Estimated by a model fitted to DFT

ML-hybrid DFT (HSE06) run on monoclinic HfO2 (space group P21/c), P on Hf's site next to W on Hf's site finished: binding energy of the complex for P_Hf^2- + W_Hf^- -> (P_Hf-W_Hf)^3- (positive = bound) = 0.44 eV